Machine-learning estimates, not calculations

We ran surrogate hybrid DFT (HSE06) on nitrogen at an interstitial site neighboring arsenic on the boron site (N<sub>i</sub>–As<sub>B</sub>) in c-BAs and found that its E<sub>bind</sub> for E<sub>F</sub> at the VBM (> 0 is attractive) is 0.71 eV.
When rhenium at a substitutional site neighboring beryllium at a substitutional site (Re<sub>C</sub>–Be<sub>C</sub>) in C in Fd-3m, No. 227 is calculated with estimated hybrid DFT (HSE06) (remark: shallow levels aren't counted), the charge-state transition level (2+/1+) referenced to the VBM is 0.85 eV.
When diffusion of beryllium-site niobium via beryllium vacancies in BeO in P6<sub>3</sub>mc, No. 186 (wurtzite, -2 charge state) is calculated with ML-hybrid DFT (HSE06), the migration barrier is 2.47 eV.
When substitutional scandium on the hafnium site neighboring substitutional nitrogen on the oxygen site (Sc<sub>Hf</sub>–N<sub>O</sub>) in baddeleyite-type HfO<sub>2</sub> is calculated with surrogate hybrid DFT (HSE06), the E<sub>bind</sub> for N<sub>O</sub><sup>4+</sup> + Sc<sub>Hf</sub><sup>0</sup> → (N<sub>O</sub>-Sc<sub>Hf</sub>)<sup>4+</sup> (> 0 is attractive) is 1.66 eV.
When diffusion of interstitial palladium in Al<sub>2</sub>O<sub>3</sub> in R-3c, No. 167 (corundum, +1 charge state) is calculated with surrogate DFT (r2SCAN), the migration barrier is 1.91 eV.
We ran ML-hybrid DFT (HSE06) on hydrogen at an interstitial site neighboring substitutional arsenic on the gallium site (H<sub>i</sub>–As<sub>Ga</sub>) in monoclinic Ga<sub>2</sub>O<sub>3</sub> and found that its E<sub>bind</sub> for Fermi level at the host's own trapped hole's level (> 0 is attractive) is -0.62 eV.
When substitutional tantalum on the gallium site neighboring substitutional scandium on the gallium site (Ta<sub>Ga</sub>–Sc<sub>Ga</sub>) in alpha-GaN is calculated with ML-predicted hybrid DFT (HSE06), the E<sub>bind</sub> for neutral defects (> 0 is attractive) is 0.28 eV.
We ran surrogate DFT (r2SCAN) on Co migration by the interstitial mechanism in ZrO2 in P21/c (monoclinic, charge +1) and found that its migration barrier is 2.93 eV.
When potassium at an interstitial site neighboring substitutional carbon on the nitrogen site (K<sub>i</sub>–C<sub>N</sub>) in β-Si<sub>3</sub>N<sub>4</sub> in P6<sub>3</sub>/m, No. 176 is calculated with ML-hybrid DFT (HSE06), the E<sub>bind</sub> for C<sub>N</sub><sup>1+</sup> + K<sub>i</sub><sup>1+</sup> → (C<sub>N</sub>-K<sub>i</sub>)<sup>2+</sup> (> 0 is attractive) is -0.51 eV.
When substitutional chlorine on the carbon site neighboring substitutional arsenic on the carbon site (Cl<sub>C</sub>–As<sub>C</sub>) in 4H-SiC is calculated with ML-hybrid DFT (HSE06) (remark: shallow levels aren't counted), the charge-state transition level (4+/3+) referenced to the VBM is 1.32 eV.
When diffusion of sulfur-site nitrogen via sulfur vacancies in ZnS in F-43m, No. 216 (zinc-blende, +1 charge state) is calculated with ML-DFT (r2SCAN), the migration barrier is 2.04 eV.
We ran ML-predicted hybrid DFT (HSE06) on iron at an interstitial site neighboring substitutional zirconium on the boron site (Fe<sub>i</sub>–Zr<sub>B</sub>) in h-BN in P6<sub>3</sub>/mmc, No. 194 (remark: shallow levels aren't counted) and found that its charge-state transition level (3+/2+) referenced to the VBM is 0.23 eV.
When substitutional tellurium on the sulfur site neighboring substitutional scandium on the molybdenum site (Te<sub>S</sub>–Sc<sub>Mo</sub>) in 2H-MoS<sub>2</sub> in P6<sub>3</sub>/mmc, No. 194 is calculated with ML-predicted hybrid DFT (HSE06) (remark: shallow levels aren't counted), the charge-state transition level (0/1-) referenced to the VBM is 0.24 eV.
When substitutional scandium on the zinc site neighboring substitutional indium on the zinc site (Sc<sub>Zn</sub>–In<sub>Zn</sub>) in B4 ZnO is calculated with ML-estimated hybrid DFT (HSE06), the E<sub>bind</sub> for In<sub>Zn</sub><sup>1+</sup> + Sc<sub>Zn</sub><sup>1+</sup> → (In<sub>Zn</sub>-Sc<sub>Zn</sub>)<sup>2+</sup> (> 0 is attractive) is -0.45 eV.
We ran ML-estimated hybrid DFT (HSE06) on chromium at an interstitial site neighboring tellurium at a substitutional site (Cr<sub>i</sub>–Te<sub>Si</sub>) in diamond cubic Si in Fd-3m, No. 227 and found that its E<sub>bind</sub> for Te<sub>Si</sub><sup>1+</sup> + Cr<sub>i</sub><sup>1+</sup> → (Te<sub>Si</sub>-Cr<sub>i</sub>)<sup>2+</sup> (> 0 is attractive) is 0.17 eV.
When substitutional zirconium on the silicon site neighboring substitutional zinc on the silicon site (Zr<sub>Si</sub>–Zn<sub>Si</sub>) in alpha-quartz SiO<sub>2</sub> in P3<sub>2</sub>21, No. 154 is calculated with estimated hybrid DFT (HSE06), the E<sub>bind</sub> for neutral defects (> 0 is attractive) is 1.02 eV.